Surrogate-model predictions (not simulated directly)

ML-r2SCAN+rVV10 run on AsN5 (Cm, no. 8), 300 K finished: lattice thermal conductivity κ_pure of isotopically pure material = 4.5 W/(m·K)
ML-r2SCAN run on Si30.9La5.7Al1.1O43N19.3 glass (remark: a learned potential made the glass) finished: formation energy = -2.39 eV atom⁻¹
ML-r2SCAN run on NdFeCo6Ge4 (P4/nmm) (remark: 4f levels left out) finished: estimated bandgap energy = 0.00 eV
ML-r2SCAN+U run on ZrTiVO6 (P21/c), neutral O vacancy, O-rich finished: defect formation enthalpy ΔHf = 3.95 eV
ML-r2SCAN+rVV10 run on amorphous Ti68Al18Si9Pb5 oxide (remark: a learned potential made the glass) finished: formation energy = -3.19 eV atom⁻¹
an ML model of a dielectric-dependent hybrid with spin–orbit coupling run on interface of LaScO3 with La0.5Y0.5Al0.25Sc0.75O3 on KTaO3(001) (remark: this method failed a lab check) finished: conduction-band offset (La0.5Y0.5Al0.25Sc0.75O3 minus LaScO3) = 0.14 eV
ML-HSE06 run on LaSrPSe (P4/mmm, no. 123), (102) slab, from the bulk band edges finished: IP = 3.95 eV
ML-r2SCAN+rVV10 run on TiPtMo (C2/m) finished: estimated bandgap energy = 0.00 eV
ML-r2SCAN+rVV10 run on amorphous C32N54Si14 at 3.055 g/cm³ (remark: a learned potential made the glass) finished: modulus of elasticity = 339 GPa
ML-r2SCAN+rVV10 run on Au2Os8Ta3Sc3 (Pm-3m, no. 221) finished: shear modulus = 125 GPa
ML-r2SCAN run on ω-hafnium, dilute Y solute finished: solution energy referenced to the solute's elemental chemical potential = 0.57 eV
ML-HSE06 run on CdAg2SiTe4 (I-42m, no. 121), Co dopant on a Cd site (remark: further charges may be stable) finished: ε(0/-1) − Ev = 0.99 eV
ML-r2SCAN run on Th2NaSi6N11 (P4bm, no. 100), (101) slab finished: specific surface energy = 1.96 J m⁻²
ML-r2SCAN+rVV10 with HSE06 band edges run on monolayer MoSSe (S side down) on Ga(010) (remark: this method failed a lab check) finished: n-type Schottky barrier height = 0.42 eV
ML-r2SCAN run on crystalline HfVN2 on amorphous ZrO2 (remark: a learned potential made the glass) finished: unrelaxed Wad = 2.59 J m⁻²
ML-r2SCAN run on lanthanum rhodate (Imma, no. 74), neutral O vacancy defect, oxygen-rich environment finished: defect formation enthalpy ΔHf = 3.58 eV
ML-r2SCAN+rVV10 run on CsS(010) deposited on SnSe2(0001) (remark: this method failed a lab check) finished: ideal work of separation (W_sep) = 0.34 J m⁻²
ML-r2SCAN run on GdGe16PTe30 (P1) finished: electron band mass = 0.82 m0
ML-BEEF-vdW, on RPBE's structures run on Pd5Pu (Cmmm, no. 65), (001) slab finished: ΔE_OH* (BEEF-vdW) = -0.30 eV
ML-r2SCAN run on Zn3Tm6Te4Se8 (P-3, no. 147) finished: high-frequency dielectric constant = 7.08
an ML model of a dielectric-dependent hybrid with spin–orbit coupling run on interface of β-Ga1.75In0.25O3 with β-In0.5Al1.5O3 on β-Al1.25Ga0.75O3(001) (remark: this method failed a lab check) finished: conduction-band offset (β-Al1.5In0.5O3 minus β-In0.25Ga1.75O3) = 0.99 eV
ML-r2SCAN+rVV10 with HSE06 band edges run on Al3Sc(111) coating on Nb2O5(111) finished: n-type Schottky barrier height = 0.29 eV
ML-r2SCAN run on Zr2S3 (C2/m, no. 12), (10-1) slab finished: work function = 3.99 eV
ML-r2SCAN run on Pu4GeTe3 (Cmmm, no. 65), neutral Te vacancy defect, tellurium-rich environment finished: defect formation enthalpy ΔHf = 4.04 eV